Task: estimate the ML-HSE06 hybrid DFT result for an YCrO3(001) slab in Pnma (from the bulk band edges).
Answer: VBM depth below vacuum 5.91 eV

Q: What does ML-HSE06 hybrid DFT give for the (331) surface of Mn3B7O13I in F-43c (from the bulk band edges)?
A: The VBM depth below vacuum is 7.03 eV.

Q: What does ML-r2SCAN+U give for a Sr4NbFe2Sb2O12(3-11) slab in P1 (from the bulk band edges)?
A: The VBM depth below vacuum is 4.01 eV.

Task: estimate the ML-HSE06 hybrid DFT result for a Sr2NbWN5(110) slab in Cmc2_1 (from the bulk band edges).
Answer: VBM depth below vacuum 5.16 eV

Task: estimate the ML-HSE06 hybrid DFT result for an Y2NiO4(001) slab in I4/mmm (from the bulk band edges).
Answer: VBM depth below vacuum 5.26 eV

Task: estimate the ML-r2SCAN+U result for a Mg3MnO2(BO3)2(100) slab in C2/m (from the bulk band edges).
Answer: VBM depth below vacuum 6.86 eV

Task: estimate the ML-r2SCAN meta-GGA result for a BaThSb2(105) slab in I4_1/amd (from the bulk band edges).
Answer: VBM depth below vacuum 3.75 eV

Q: What does ML-HSE06 hybrid DFT give for a C11H13N5O4S(1-11) slab in P-1 (from the bulk band edges)?
A: The VBM depth below vacuum is 6.37 eV.

Task: estimate the ML-r2SCAN meta-GGA result for a Ca10Mg3As2P6(100) slab in C2/m (from the bulk band edges).
Answer: VBM depth below vacuum 2.85 eV

Q: What does ML-r2SCAN meta-GGA give for a RbPaTiO5(001) slab in C2/c (from the bulk band edges)?
A: The VBM depth below vacuum is 6.01 eV.

Task: estimate the ML-r2SCAN meta-GGA result for a monoclinic double perovskite Sr2CoWO6(20-1) slab (from the bulk band edges).
Answer: VBM depth below vacuum 4.26 eV

Q: What does ML-r2SCAN meta-GGA give for an Ag2ZnGeS4(110) slab in I-4 (from the bulk band edges)?
A: The VBM depth below vacuum is 6.28 eV.

Q: What does ML-HSE06 hybrid DFT give for a Gd3MgHO5(010) slab in Cmc2_1 (from the bulk band edges)?
A: The VBM depth below vacuum is 6.31 eV.

Task: estimate the ML-HSE06 hybrid DFT result for the (112) surface of TeLaO4 in P41 (from the bulk band edges).
Answer: VBM depth below vacuum 6.61 eV

Task: estimate the ML-HSE06 hybrid DFT result for a C4H16Cl4Br2O2Pb(010) slab in P2_1/c (from the bulk band edges).
Answer: VBM depth below vacuum 6.84 eV

Task: estimate the ML-HSE06 hybrid DFT result for the (100) surface of MgSe in F-43m (from the bulk band edges).
Answer: VBM depth below vacuum 6.72 eV

Task: estimate the ML-r2SCAN+rVV10 result for the (010) surface of MgCd3Se4 in Pmc21 (from the bulk band edges).
Answer: VBM depth below vacuum 6.27 eV

Task: estimate the ML-r2SCAN+rVV10 result for a Sn2H3CPO3Cl2(01-1) slab in P-1 (from the bulk band edges).
Answer: VBM depth below vacuum 6.38 eV

Task: estimate the ML-r2SCAN meta-GGA result for a SrMgSbBr(102) slab in P4/nmm (from the bulk band edges).
Answer: VBM depth below vacuum 4.11 eV

Q: What does ML-r2SCAN meta-GGA give for the (101) surface of CuV2O6 in P42/mnm (from the bulk band edges)?
A: The VBM depth below vacuum is 7.08 eV.

Q: What does ML-HSE06 hybrid DFT give for the (001) surface of NaAgSe in P4/nmm (from the bulk band edges)?
A: The VBM depth below vacuum is 3.76 eV.

Q: What does ML-HSE06 hybrid DFT give for a KTlZrTe3(001) slab in P2_1/m (from the bulk band edges)?
A: The VBM depth below vacuum is 4.23 eV.

Q: What does ML-r2SCAN+U give for a V2PSbO6(110) slab in Fm-3m (from the bulk band edges)?
A: The VBM depth below vacuum is 5.45 eV.

Q: What does ML-HSE06 hybrid DFT give for a Ba5Se4Te(001) slab in Immm (from the bulk band edges)?
A: The VBM depth below vacuum is 4.75 eV.